FeAsO4·H2O (No. 2) was studied in ML-r2SCAN+U (remark: without LO-TO splitting), where its top zone-centre optical mode equals 3452 cm^-1.
MoFe2P12 (Pbcn) was studied in ML-DFT-r2SCAN (remark: without LO-TO splitting), where its top zone-centre optical mode equals 514 cm^-1.
RbPoO2Cl5 (No. 9) was studied in ML-DFT-r2SCAN (remark: without LO-TO splitting), where its top zone-centre optical mode equals 1075 cm^-1.
UWO6 (P1) was studied in ML-r2SCAN+U (remark: without LO-TO splitting), where its top zone-centre optical mode equals 990 cm^-1.
Ag2Mo2O4(OH)4·6H2O (No. 2) was studied in ML-r2SCAN+rVV10 (remark: without LO-TO splitting), where its top zone-centre optical mode equals 3674 cm^-1.
Within ML-r2SCAN+rVV10, BeZnSn2Sb4 (No. 82) (remark: without LO-TO splitting) is found to have a top zone-centre optical mode of 459 cm^-1.
Within ML-DFT-r2SCAN, BaBe2P2 (No. 129) (remark: without LO-TO splitting) is found to have a top zone-centre optical mode of 549 cm^-1.
HgAs2 (C2/c) was studied in ML-DFT-r2SCAN (remark: without LO-TO splitting), where its top zone-centre optical mode equals 249 cm^-1.
Within ML-DFT-r2SCAN, HoFe9SnPd2Pt (No. 225) (remark: without LO-TO splitting) is found to have a top zone-centre optical mode of 308 cm^-1.
Ti3SO8 (No. 13) was studied in ML-DFT-HSE06 (remark: without LO-TO splitting), where its top zone-centre optical mode equals 1025 cm^-1.
InAlO2 (No. 166) was studied in ML-DFT-r2SCAN (remark: without LO-TO splitting), where its top zone-centre optical mode equals 701 cm^-1.
Sr14Th2Ga14Te35S5 (No. 9) was studied in ML-r2SCAN+rVV10 (remark: without LO-TO splitting), where its top zone-centre optical mode equals 329 cm^-1.
Within ML-DFT-r2SCAN, BaLaAlSe4 (Fmm2) (remark: without LO-TO splitting) is found to have a top zone-centre optical mode of 387 cm^-1.
MgSnSO6 (No. 150) was studied in ML-DFT-r2SCAN (remark: without LO-TO splitting), where its top zone-centre optical mode equals 963 cm^-1.
Within ML-DFT-r2SCAN, La2NbRuO8 (No. 5) (remark: without LO-TO splitting) is found to have a top zone-centre optical mode of 801 cm^-1.
Within ML-DFT-r2SCAN, Ba7ScCr3Si4N16 (No. 186) (remark: without LO-TO splitting) is found to have a top zone-centre optical mode of 1043 cm^-1.